LaPdHgGe2 (I-4m2) by ML-r²SCAN → longitudinal wave velocity 4.02 km s⁻¹
Rh4PdPt8 (C2/m) by ML-r²SCAN → longitudinal wave velocity 4.57 km s⁻¹
FeCo2PdN (P4/mmm) by ML-r²SCAN → longitudinal wave velocity 6.18 km s⁻¹
Mg2BiIrGe4 (Amm2) by ML-r²SCAN → longitudinal wave velocity 3.96 km s⁻¹
SnBrF (Pnma) by ML-r²SCAN+rVV10 → longitudinal wave velocity 2.51 km s⁻¹
CdPdPt$_2$ (P4/mmm) by ML-r²SCAN → longitudinal wave velocity 4.05 km s⁻¹
Sr$_2$SiS$_4$ (Ama2) by ML-r²SCAN+rVV10 → longitudinal wave velocity 4.64 km s⁻¹
In$_2$La$_3$Ge (P-3m1) by ML-r²SCAN → longitudinal wave velocity 3.39 km s⁻¹
Ba3Ir2SnBi6 (P-3m1) by ML-r²SCAN+rVV10 → longitudinal wave velocity 2.86 km s⁻¹
Ga$_6$HfAl (Pmm2) by ML-r²SCAN → longitudinal wave velocity 4.47 km s⁻¹
Mo$_4$OF$_{11}$ (P2) by ML-r²SCAN+U → longitudinal wave velocity 3.78 km s⁻¹
Ga$_4$ZnSb$_4$O (R3m) by ML-r²SCAN → longitudinal wave velocity 4.24 km s⁻¹
AgCu$_2$Rh$_5$ (R-3c) by ML-r²SCAN → longitudinal wave velocity 5.40 km s⁻¹
Ti3Ta4 (P6/mmm) by ML-r²SCAN → longitudinal wave velocity 4.50 km s⁻¹
Hf$_3$Ge (Pm-3m) by ML-r²SCAN → longitudinal wave velocity 3.95 km s⁻¹
TeIn$_2$Bi (P2$_1$/m) by ML-r²SCAN+rVV10 → longitudinal wave velocity 2.86 km s⁻¹
Mn8Ga4CN3 (Cmmm) by ML-r²SCAN → longitudinal wave velocity 5.65 km s⁻¹
Ag$_4$Ga$_9$Ti$_5$ (I4/mmm) by ML-r²SCAN → longitudinal wave velocity 4.93 km s⁻¹
CoSbSe$_3$ (P1) by ML-r²SCAN+rVV10 → longitudinal wave velocity 3.00 km s⁻¹
IrNi$_{35}$Fe$_9$ (C2/m) by ML-r²SCAN → longitudinal wave velocity 6.11 km s⁻¹
SrRuF6 (C2) by ML-r²SCAN → longitudinal wave velocity 3.77 km s⁻¹
PbSi$_3$C$_4$ (P-43m) by ML-r²SCAN → longitudinal wave velocity 8.32 km s⁻¹
Tm2Mg3In (Fmmm) by ML-r²SCAN → longitudinal wave velocity 4.12 km s⁻¹
Bi$_3$Na$_2$K$_4$F$_{15}$ (Fm-3m) by ML-r²SCAN → longitudinal wave velocity 3.74 km s⁻¹